Estimates for ideal, clean interfaces

According to ML-predicted r2SCAN+rVV10, LaTaO4(001) (P2_1/c) covered by LaAlO3(11-20) (R-3c) has an ideal work of separation of 1.76 J/m^2.
At the ML-predicted r2SCAN+rVV10 level, CdS(110) (F-43m) covered by AgBr(100) (Fm-3m) shows an ideal work of separation of 0.65 J/m^2.
At the ML-predicted r2SCAN+rVV10 level, HfZrO4(001) (P2_1) [ferroelectric hafnia (100)] covered by ZrN(100) (Fm-3m) (remark: this method failed a lab check: work of separation) shows an ideal work of separation of 2.18 J/m^2.
At the ML-predicted r2SCAN+rVV10 level, Mg(0001) on HfO2(100) (polar orthorhombic hafnia structure) (remark: this method failed a lab check: a work of adhesion's change between two substrates) shows an ideal work of separation of 0.95 J/m^2.
According to ML-predicted r2SCAN+rVV10, TiN(100) (Fm-3m) covered by NbN(10-12) (P-6m2) has an ideal work of separation of 3.34 J/m^2.
At the ML-predicted r2SCAN+rVV10 level, Cu2ZnSnSe4(100) (I-4) covered by Al2O3(100) (C2/m) shows an ideal work of separation of 0.2 J/m^2.
At the ML-predicted r2SCAN+rVV10 level, I4/mmm Pt2Si(101) on P312 SrGeTeO6(11-20) (remark: this method failed a lab check: work of separation) shows an ideal work of separation of 1.5 J/m^2.
At the ML-predicted r2SCAN+rVV10 level, Cu3Sn(001) (Pmmn) covered by Nb3Si2(100) (P4/mbm) shows an ideal work of separation of 2.99 J/m^2.
At the ML-predicted r2SCAN+rVV10 level, P63/mmc Cd(10-10) on P-6m2 WN(0001) shows an ideal work of separation of 3.1 J/m^2.
At the ML-predicted r2SCAN+rVV10 level, Na3P(10-10) (P6_3/mmc) covered by GeTe(11-20) (R3m) shows an ideal work of separation of 0.66 J/m^2.
At the ML-predicted r2SCAN+rVV10 level, Pd(100) (Fm-3m) covered by CuAl(10-1) (C2/m) shows an ideal work of separation of 4.48 J/m^2.
According to ML-predicted r2SCAN+rVV10, Sr2PdO3(001) (Immm) covered by ThNi2(10-11) (P6/mmm) (remark: this method failed a lab check: work of separation) has an ideal work of separation of 1.44 J/m^2.